Within ML-DFT-r2SCAN, a neutral Si vacancy (V_Si) in hafnium monosilicide (I4_1/amd) (Si-rich conditions) is found to have a formation energy of 2.4 eV.